Task: estimate the ML-r²SCAN result for PdPt2B in No. 63.
Answer: speed of sound (longitudinal) 4.3 km s⁻¹

Q: What does ML-r2SCAN+U give for Tb2Nd4Se6O21 in No. 148?
A: The electron effective mass along the c axis is 3 m0.